Estimates, from a fitted model

# ML-estimated C44 [gigapascals]; ML-estimated Debye temperature θ_D [K]; ML-estimated enthalpy of formation [eV/atom]
Mo₅SiAl₂ is 122 490 -0.34
Li₂Mg₀.₉₈Mn₀.₀₂O₂ is 84 841 -2.48
Mn3Ga2(SiO4)3 is 83 633 -2.65
Ca₀.₀₈₁Mg₀.₀₂₀₇Al₁.₉Cd₀.₀₄₈₃Ga₁₂Fe₂.₉₂₅Ge₃ (space group Ia3̄d, cubic) is 47.8 339 -0.18
Ba₃NbGe₂Bi₃O₁₄ (space group P321, trigonal) is 37.9 301 -2.27
Mo₂Se₆W is 18.1 247 -0.73
Fe₂.₉₂Nd₀.₀₈O₄ is 69 516 -1.71
YbGaNiCo3 is 64 307 -0.31
Fe₀.₇₅₂Zn₀.₁₈₈O is 48.2 457 -1.56
rubidium silver bismuth chloride (Rb₂AgBiCl₆) is 7.9 164 -1.48
Si₁.₁Ru₀.₉Fe₀.₁ is 115 515 -0.59
MnPd6Ge6 is 44.2 273 -0.44
Y₀.₉Dy₀.₁Ta₇O₁₉ is 75 344 -3.19
Ir₂Tm₂S₇ (space group Fd3̄m, cubic) is 51 285 -1.29
CsZnF3 is 22.3 272 -2.86
Nb₀.₉₃Mo₀.₀₇ is 20.9 271 -0.03
V₂Sc is 23.7 276 -0.02
AlIr₃ is 161 316 -0.47
Ti₁.₀₅Fe₁.₉₅O₄ is 45.5 472 -2.25
Zn₂Ge is 39.9 321 -0.04
Ni₀.₀₃Hf₀.₉₇ is 43.8 198 -0.08
YbW₃Nb₃₃ is 26.0 264 -0.02
Cs₀.₅Rb₀.₅NiCl₃ is 6.2 186 -1.57
In₂Sc (space group P6₃/mmc, hexagonal) is 39.2 247 -0.50